Learned estimates of DFT results for materials that may not exist

Compound  Space group  Case  Functional  Remark  Result
Y4In  I4/m  (310) surface  ML-r2SCAN  -  E_vac − E_F 3.37 eV
Fr3Mg2F7  I4/mmm  -  ML-r²SCAN+U  -  E_f -3.34 eV per atom
Cs2CdSiSbAs3  R-3c  -  ML-r²SCAN+rVV10  -  m_h* 0.95 m_e
monoclinic Cr2Pd2Pt  #12  -  ML-r2SCAN  -  shear modulus G 76 GPa
BaTiO3 (100) (Amm2) on a CaF2 (110) (Fm-3m) substrate  -  -  ML-r²SCAN+rVV10  this method failed a lab check  work of separation 1.25 J m-2
triclinic Cs7(CN)Br6  #1  -  ML-r2SCAN  without LO-TO splitting  maximum zone-center phonon frequency (no LO-TO splitting) 1110 1/cm
Fe (110) coating on β-silicon nitride-structured Si3N4 (10−10)  -  -  ML-r²SCAN+rVV10 with HSE06 band edges  -  n-type Schottky barrier height 3.35 eV
ML WSSe (Se side down) contacted by Os (0001)  -  -  ML-r²SCAN+rVV10 with HSE06 band edges  this method failed a lab check  n-type Schottky barrier height 0.96 eV